Values estimated by a neural network for real and hypothetical materials:

* Ag4Al3Mo3O12Br (P-43n), (110) surface, from the bulk band edges: ML-DFT (r2SCAN) VBM depth below vacuum 6.18 eV
* triclinic YbSc$_{3}$(BO$_{3}$)$_{4}$ (112) (No. 2), from the bulk band edges: ML-hybrid DFT (HSE06) VBM depth below vacuum 8.30 eV
* hexagonal LaGaO$_{3}$ (0001) (No. 185), from the bulk band edges: ML-DFT (r2SCAN) VBM depth below vacuum 5.80 eV
* tetragonal SrZnSbF (102) (No. 129), from the bulk band edges: ML-DFT (r2SCAN) VBM depth below vacuum 3.53 eV
* Sr4PbSe5 (I4), (100) surface, from the bulk band edges: ML-hybrid DFT (HSE06) VBM depth below vacuum 4.98 eV
* triclinic YCdSnSb$_{2}$O$_{9}$ (001) (No. 1), from the bulk band edges: ML-DFT (r2SCAN) VBM depth below vacuum 4.79 eV
* tetragonal Hg$_{2}$SnSe$_{4}$ (101) (No. 82), from the bulk band edges: ML-DFT (r2SCAN) VBM depth below vacuum 5.80 eV
* orthorhombic OsAsS (211) (No. 61), from the bulk band edges: ML-r2SCAN+rVV10 VBM depth below vacuum 5.46 eV